Within ML-r²SCAN with HSE06 band edges, a H interstitial defect in HgLi2SSe3Sn (#8) (defect formation energy minimized over growth conditions) (remark: further charges may be stable) is found to have a defect formation energy E^f for a mid-gap Fermi level of 0.87 eV.